Estimates for ideal, clean interfaces

With ML-estimated r2SCAN+rVV10, we obtain for MgTiO$_{3}$(10$\bar{1}$4) (R$\bar{3}$) covered by CdS(110) (F$\bar{4}$3m) a work per unit area to separate the interface into two free surfaces of 0.5 J/m^2. With ML-estimated r2SCAN+rVV10, we obtain for SrNbO$_{3}$(101) (Pnma) covered by SrPd$_{2}$(110) (Fd$\bar{3}$m) a work per unit area to separate the interface into two free surfaces of 1.6 J/m^2.